ML estimates for materials that may not exist:

formula & symmetry & method & result \\
\hline
C$_{24}$H$_{22}$Cl$_2$CoN$_6$I$_2$ & P$\bar{1}$ & ML-r2SCAN+rVV10 & conduction-band density-of-states effective mass 10 m_e \\
Ga1 La1 Mg1 Sc6 & C2/m & ML-r2SCAN & lowest plasmon excitation energy 12 eV \\